# Surrogate-model predictions for real and hypothetical materials

tetragonal Ag2 F6 Te1 (P4₂/mnm, no. 136), Al at the F position, at the chemical potential limit most favorable to the defect by ML-r²SCAN with HSE06 band edges (remark: further charges may be stable) => ΔEf(q = -1) with the Fermi energy at the VBM 7.9 eV
orthorhombic iridium zinc silicide (IrZnSi) (Fdd2, no. 43) by ML-r2SCAN => reflectivity at 633 nm 43 %
monoclinic francium gallium selenide (FrGaSe₂) (C2/c, no. 15) by ML-r²SCAN + spin-orbit coupling => hole-band spin splitting 0.0 meV
Nb₄N₅(100) (I4/m)/ZnGa₂O₄(100) (Fd3̄m) by ML-r²SCAN+rVV10 => shortest nearest-neighbor distance across the interface 1.9 Å
monoclinic copper nickel hafnium oxide (Cu₃Ni₂HfO₆) (C2/m, no. 12) by ML-r²SCAN+U => product of resistivity and mean free path 45 ×10⁻¹⁶ Ω m²
YNi5AgAu (Immm) by ML-r2SCAN => rms band velocity at the Fermi level 3.0 ×10⁵ m/s
cubic ZrCoCuGa intermetallic (F4̄3m, no. 216) by ML-r2SCAN => interband part of Im ε(ω) at a photon energy of 5 eV 12
cubic calcium selenide (CaSe) (Fm3̄m, no. 225), (210) slab by ML-r²SCAN+rVV10 => estimated band gap energy at the crystal face 2.5 eV